At the ML-HSE06 hybrid DFT level, monoclinic CuHgZrO4 (101) (space group C2, monoclinic) (from the bulk band edges) shows a valence band maximum below the vacuum level of 6.98 eV. According to ML-r2SCAN meta-GGA, the (111) surface of ScRhTe (space group F-43m) (from the bulk band edges) has a valence band maximum below the vacuum level of 4.24 eV. According to ML-r2SCAN meta-GGA, the (0001) surface of MgTiF6 (space group R-3) (from the bulk band edges) has a valence band maximum below the vacuum level of 11.27 eV. According to ML-HSE06 hybrid DFT, rhombohedral CdSn3Se7 (10-14) (space group R-3, rhombohedral) (from the bulk band edges) has a valence band maximum below the vacuum level of 6.31 eV. At the ML-r2SCAN meta-GGA level, monoclinic K3CaHAs2O8 (101) (space group C2/m, monoclinic) (from the bulk band edges) shows a valence band maximum below the vacuum level of 5.75 eV. At the ML-r2SCAN meta-GGA level, monoclinic CaP4 (100) (space group P21/c, monoclinic) (from the bulk band edges) shows a valence band maximum below the vacuum level of 3.23 eV. At the ML-HSE06 hybrid DFT level, monoclinic Ba5La4Mg24CoO36 (111) (space group C2/m, monoclinic) (from the bulk band edges) shows a valence band maximum below the vacuum level of 4.37 eV. At the ML-r2SCAN meta-GGA level, rhombohedral NaBe2AlO4 (0001) (space group R-3m, rhombohedral) (from the bulk band edges) shows a valence band maximum below the vacuum level of 3.05 eV. At the ML-r²SCAN+U level, the (112) surface of LaCO4 (space group C2/c) (from the bulk band edges) shows a valence band maximum below the vacuum level of 6.75 eV. At the ML-r2SCAN meta-GGA level, the (010) surface of LaNbO4 (space group Cmcm) (from the bulk band edges) shows a valence band maximum below the vacuum level of 7.14 eV. According to ML-r²SCAN+rVV10, monoclinic As2O5 (001) (space group P21/m, monoclinic) (from the bulk band edges) has a valence band maximum below the vacuum level of 9.85 eV. According to ML-HSE06 hybrid DFT, hexagonal NaCaP (30-31) (space group P-62m, hexagonal) (from the bulk band edges) has a valence band maximum below the vacuum level of 3.23 eV. According to ML-r²SCAN+rVV10, the (110) surface of LaBiSe3 (space group Pnma) (from the bulk band edges) has a valence band maximum below the vacuum level of 5.49 eV. At the ML-r2SCAN meta-GGA level, orthorhombic ZnC4N6 (010) (space group Pnma, orthorhombic) (from the bulk band edges) shows a valence band maximum below the vacuum level of 7.53 eV. At the ML-HSE06 hybrid DFT level, orthorhombic Sr5Ca5Co4As8 (012) (space group P21212, orthorhombic) (from the bulk band edges) shows a valence band maximum below the vacuum level of 3.58 eV. At the ML-r2SCAN meta-GGA level, orthorhombic Cs3Pu3NpI2O18 (001) (space group Cmcm, orthorhombic) (from the bulk band edges) shows a valence band maximum below the vacuum level of 4.91 eV. According to ML-r2SCAN meta-GGA, trigonal Na2SnTeO6 (10-12) (space group P-31c, trigonal) (from the bulk band edges) has a valence band maximum below the vacuum level of 7.23 eV. According to ML-HSE06 hybrid DFT, monoclinic Lu2Cu3FeO6 (001) (space group C2/m, monoclinic) (from the bulk band edges) has a valence band maximum below the vacuum level of 5.39 eV. According to ML-HSE06 hybrid DFT, tetragonal ZnMnIn4Se8 (100) (space group P-4, tetragonal) (from the bulk band edges) has a valence band maximum below the vacuum level of 6.95 eV. At the ML-HSE06 hybrid DFT level, monoclinic Sc3Al3CrGaO12 (010) (space group Cm, monoclinic) (from the bulk band edges) shows a valence band maximum below the vacuum level of 6.58 eV. At the ML-r2SCAN meta-GGA level, orthorhombic LaGaO3 (111) (space group Ibca, orthorhombic) (from the bulk band edges) shows a valence band maximum below the vacuum level of 6.23 eV. According to ML-r2SCAN meta-GGA, triclinic CsIr3Te8 (120) (space group P-1, triclinic) (from the bulk band edges) has a valence band maximum below the vacuum level of 4.45 eV. According to ML-HSE06 hybrid DFT, orthorhombic Ag2Ti2Bi2S11 (101) (space group Pnma, orthorhombic) (from the bulk band edges) has a valence band maximum below the vacuum level of 5.39 eV. At the ML-HSE06 hybrid DFT level, the (10-11) surface of K2V(PO4)2 (space group P-3) (from the bulk band edges) shows a valence band maximum below the vacuum level of 7.00 eV. At the ML-r²SCAN+rVV10 level, tetragonal AgIn5Te8 (001) (space group P-42m, tetragonal) (from the bulk band edges) shows a valence band maximum below the vacuum level of 5.21 eV. At the ML-r²SCAN+rVV10 level, tetragonal TiF4 (001) (space group I4/mmm, tetragonal) (from the bulk band edges) shows a valence band maximum below the vacuum level of 10.85 eV. According to ML-r²SCAN+U, hexagonal MnPtCl6 (10-12) (space group P6222, hexagonal) (from the bulk band edges) has a valence band maximum below the vacuum level of 7.52 eV. According to ML-HSE06 hybrid DFT, orthorhombic K2ZnF4 (110) (space group Pna21, orthorhombic) (from the bulk band edges) has a valence band maximum below the vacuum level of 7.61 eV. According to ML-r2SCAN meta-GGA, the (21-30) surface of Cs2C2 (space group P-62m) (from the bulk band edges) has a valence band maximum below the vacuum level of 3.35 eV. According to ML-r2SCAN meta-GGA, the (11-1) surface of TiPoO4 (space group Cc) (from the bulk band edges) has a valence band maximum below the vacuum level of 6.64 eV. According to ML-HSE06 hybrid DFT, monoclinic Ra8YbDy3Ta4O24 (11-1) (space group P21/c, monoclinic) (from the bulk band edges) (remark: 4f levels left out) has a valence band maximum below the vacuum level of 5.36 eV. According to ML-HSE06 hybrid DFT, the (311) surface of BiSb2S5 (space group Ama2) (from the bulk band edges) has a valence band maximum below the vacuum level of 5.78 eV.